Surrogate-model predictions

Calculations on Fd-3m ZnAl2O4(110) on Pna21 BiInO3(100) with estimated r²SCAN+rVV10 yield a work of separation of 2.8 J/m².
With estimated r²SCAN+rVV10, we obtain for hexagonal FeSn (10-10)/cubic Cu (100) a work of separation of 2.4 J/m².
Calculations on Pm-3m ScPd3(111) on Pm-3m YbPd(111) with estimated r²SCAN+rVV10 yield a work of separation of 2.8 J/m².
Calculations on cubic CoSi2 (110)/tetragonal Ni3P (100) with estimated r²SCAN+rVV10 yield a work of separation of 3.4 J/m².